# Learned estimates of DFT results for materials that may not exist

- TiSi2 (111) (C49 structure)/Sb (0001) interface: ML-r2SCAN+rVV10 interfacial distance 2.20 angstrom
- LaAlO3 (10−14) (rhombohedral perovskite type)/Pt (001) interface: ML-r2SCAN+rVV10 interfacial distance 1.82 angstrom
- TaN (001) (rock salt structure)/Nb (110) interface: ML-r2SCAN+rVV10 interfacial distance 2.11 angstrom
- PtSi (210) (MnP type)/Ta (110) interface: ML-r2SCAN+rVV10 interfacial distance 1.86 angstrom
- ZnWO4 (010) (wolframite type)/TiN (001) interface: ML-r2SCAN+rVV10 interfacial distance 2.08 angstrom
- AlN (10−10) (wurtzite type)/Ag (001) interface: ML-r2SCAN+rVV10 interfacial distance 2.23 angstrom
- Hf(0001) on LiYF4(112) (scheelite structure): ML-r2SCAN+rVV10 interfacial distance 1.70 angstrom
- Si3N4 (10−10) (α-silicon nitride structure)/In (101) interface: ML-r2SCAN+rVV10 interfacial distance 2.19 angstrom
- LiTaO3 (11−20) (lithium niobate type)/Ir (111) interface: ML-r2SCAN+rVV10 interfacial distance 1.88 angstrom
- WO2 (100) (tugarinovite type)/Y (0001) interface: ML-r2SCAN+rVV10 interfacial distance 1.41 angstrom
- WO2 (111) (tugarinovite type)/Bi (0001) interface: ML-r2SCAN+rVV10 interfacial distance 2.21 angstrom
- B-terminated ReB2 (0001) (rhenium diboride type)/K (110) interface: ML-r2SCAN+rVV10 interfacial distance 2.58 angstrom
- LaScO3 (010) (orthorhombic perovskite type)/Y (0001) interface: ML-r2SCAN+rVV10 interfacial distance 1.38 angstrom
- Y2Si2O7 (111) (thortveitite type)/In (101) interface: ML-r2SCAN+rVV10 interfacial distance 2.36 angstrom
- K(110) on ZrC(110) (rock salt structure): ML-r2SCAN+rVV10 interfacial distance 2.42 angstrom
- ZrN (110) (rock salt type)/Al (001) interface: ML-r2SCAN+rVV10 interfacial distance 2.13 angstrom